Estimates from a network trained on simulations for possibly hypothetical materials

We ran ML-r2SCAN+rVV10 on Sr₂SiSe₂S₂ in Ama2 and found that its isotopically pure average lattice thermal conductivity at 300 K (r2SCAN, BTE) is 1.08 W/m·K.
We ran ML-r2SCAN meta-GGA on Be dissolved in Pt at 900 K and found that its free energy change per solute atom on segregation from the bulk to grain boundaries is -0.36 eV.